Machine-learning estimates for materials that may not exist (not calculations):

When a Cl-for-O substitution (ClO) in triclinic Li4 O5 W1 (P-1, no. 2) (in the growth environment that most promotes this defect) is calculated with ML-r2SCAN with HSE06 band edges (remark: further charges may be stable), the defect formation energy at mid-gap is 0.71 eV.
We ran ML-r2SCAN with HSE06 band edges on a Sb-for-Sn substitution (SbSn) in orthorhombic O20 Sn7 Ti3 (Cmmm, no. 65) (in the growth environment that most promotes this defect) (remark: further charges may be stable) and found that its defect formation energy at mid-gap is -1.08 eV.
When a Li-for-Sr substitution (LiSr) in orthorhombic Ca1 Ge2 O6 Sr1 (Pmc2<sub>1</sub>, no. 26) (in the growth environment that most promotes this defect) is calculated with ML-r2SCAN with HSE06 band edges (remark: further charges may be stable), the defect formation energy at mid-gap is 1.46 eV.
When interstitial P in Na3GaP2 (Ibam) (in the growth that favours it most) is calculated with ML-r2SCAN with HSE06 band edges (remark: further charges may be stable), the defect formation energy at mid-gap is 1.45 eV.
When Te vacancy in Sr3Te8P14 (P21/c) (in the growth that favours it most) is calculated with ML-r2SCAN with HSE06 band edges (remark: further charges may be stable), the defect formation energy at mid-gap is 0.74 eV.
When interstitial H in SiC (P63mc) is calculated with an ML model of the study of a defect (r2SCAN, against HSE06's band edges) (remark: further charges may be stable), the ΔH<sub>f</sub> of the defect at E<sub>F</sub> = E<sub>VBM</sub> + E<sub>g</sub>/2 in its most favorable growth limit is 3.01 eV.
When an Al interstitial (Al<sub>i</sub>) in trigonal Al1 Be2 C1 N1 (P3m1, no. 156) (in the growth environment that most promotes this defect) is calculated with ML-r2SCAN with HSE06 band edges (remark: further charges may be stable), the defect formation energy at mid-gap is 6.53 eV.
We ran ML-r2SCAN+rVV10 with HSE06 band edges on a missing Se atom (VSe) in orthorhombic Ag2 S1 Se2 Sn1 (Cmc2<sub>1</sub>, no. 36) (in the growth environment that most promotes this defect) (remark: further charges may be stable) and found that its defect formation energy at mid-gap is 0.85 eV.
When a missing S atom (VS) in orthorhombic Hf2 N2 S1 (Immm, no. 71) (in the growth environment that most promotes this defect) is calculated with ML-r2SCAN with HSE06 band edges (remark: further charges may be stable), the defect formation energy at mid-gap is 2.30 eV.
We ran ML-r2SCAN with HSE06 band edges on S vacancy in ScLiPtS3 (P212121) (in the growth that favours it most) (remark: further charges may be stable) and found that its defect formation energy at mid-gap is 1.96 eV.
We ran ML-r2SCAN with HSE06 band edges on a Si-for-Ga substitution (SiGa) in orthorhombic Ga1 S5 Sc1 Sr2 (Cmc2<sub>1</sub>, no. 36) (in the growth environment that most promotes this defect) (remark: further charges may be stable) and found that its defect formation energy at mid-gap is 0.08 eV.
We ran an ML model of the study of a defect (r2SCAN, against HSE06's band edges) on Mg on B's site in AgBS2 (I-42d) (remark: further charges may be stable) and found that its ΔH<sub>f</sub> of the defect at E<sub>F</sub> = E<sub>VBM</sub> + E<sub>g</sub>/2 in its most favorable growth limit is 0.41 eV.
When an In-for-Sn substitution (InSn) in monoclinic Ca2 O6 Pt1 Sn1 (P2<sub>1</sub>/c, no. 14) (in the growth environment that most promotes this defect) is calculated with ML-r2SCAN with HSE06 band edges (remark: further charges may be stable), the defect formation energy at mid-gap is 0.09 eV.
When an Y-for-Sr substitution (YSr) in orthorhombic N3 Sr2 Ta1 (Cmce, no. 64) (in the growth environment that most promotes this defect) is calculated with ML-r2SCAN with HSE06 band edges (remark: further charges may be stable), the defect formation energy at mid-gap is -0.35 eV.
When Pb vacancy in Pb4Fe3O8Cl (P4/mmm) (in the growth that favours it most) is calculated with ML-r2SCAN with HSE06 band edges (remark: further charges may be stable), the defect formation energy at mid-gap is 0.98 eV.
When an Al-for-Si substitution (AlSi) in monoclinic O14 Pt1 Si2 Sr8 (C2, no. 5) (in the growth environment that most promotes this defect) is calculated with ML-r2SCAN with HSE06 band edges (remark: further charges may be stable), the defect formation energy at mid-gap is -0.85 eV.
When a missing Cu atom (VCu) in rhombohedral As2 Cu3 K3 (R-3m, no. 166) (in the growth environment that most promotes this defect) is calculated with ML-r2SCAN+rVV10 with HSE06 band edges (remark: further charges may be stable), the defect formation energy at mid-gap is 0.71 eV.
When a Co-for-In substitution (Co<sub>In</sub>) in orthorhombic InVO<sub>4</sub> (indium vanadate) (Cmcm, no. 63) (in the growth environment that most promotes this defect) is calculated with ML-r2SCAN with HSE06 band edges (remark: further charges may be stable), the defect formation energy at mid-gap is 0.84 eV.
We ran ML-r2SCAN with HSE06 band edges on a F-for-O substitution (FO) in orthorhombic SrSnO<sub>3</sub> (strontium stannate) (Pnma, no. 62) (in the growth environment that most promotes this defect) (remark: further charges may be stable) and found that its defect formation energy at mid-gap is -0.41 eV.
When a C-for-P substitution (CP) in hexagonal Ba1 Cd2 P2 (P6<sub>3</sub>/mmc, no. 194) (in the growth environment that most promotes this defect) is calculated with ML-r2SCAN+rVV10 with HSE06 band edges (remark: further charges may be stable), the defect formation energy at mid-gap is 3.04 eV.
We ran an ML model of the study of a defect (r2SCAN+rVV10, against HSE06's band edges, with one trapped carrier's self-interaction removed) on an Ag-for-Al substitution (AgAl) in orthorhombic Al1 At1 Po1 (Pnma, no. 62) (remark: further charges may be stable) and found that its ΔH<sub>f</sub> of the defect at E<sub>F</sub> = E<sub>VBM</sub> + E<sub>g</sub>/2 in its most favorable growth limit is 1.05 eV.
We ran ML-r2SCAN with HSE06 band edges on a Pm-for-Ca substitution (PmCa) in α-calcium fluoride (in the growth environment that most promotes this defect) (remark: further charges may be stable) and found that its defect formation energy at mid-gap is -2.42 eV.
We ran an ML model of the study of a defect (r2SCAN, against HSE06's band edges) on a missing Ti atom (VTi) in monoclinic Hf1 O6 Sr2 Ti1 (Pc, no. 7) (remark: further charges may be stable) and found that its ΔH<sub>f</sub> of the defect at E<sub>F</sub> = E<sub>VBM</sub> + E<sub>g</sub>/2 in its most favorable growth limit is 3.37 eV.
We ran an ML model of the study of a defect (r2SCAN+rVV10, against HSE06's band edges) on interstitial H in CuGaGe2P4 (I-4) (remark: further charges may be stable) and found that its ΔH<sub>f</sub> of the defect at E<sub>F</sub> = E<sub>VBM</sub> + E<sub>g</sub>/2 in its most favorable growth limit is 1.92 eV.